{"compound": "orthorhombic RuP3S9", "space_group": "Cmcm", "method": "ML-r2SCAN meta-GGA", "E(lowest non-FM order) − E(FM) [meV per magnetic atom]": -3}
{"compound": "orthorhombic Ca4Fe4Sb3BrO20", "space_group": "Ima2", "method": "ML-HSE06 hybrid DFT", "E(lowest non-FM order) − E(FM) [meV per magnetic atom]": -39}
{"compound": "orthorhombic Ni3V7O20", "space_group": "Cmmm", "method": "ML-r2SCAN meta-GGA", "E(lowest non-FM order) − E(FM) [meV per magnetic atom]": -3}
{"compound": "triclinic Mn8CrFe15O40", "space_group": "P-1", "method": "ML-r2SCAN+U", "E(lowest non-FM order) − E(FM) [meV per magnetic atom]": -139}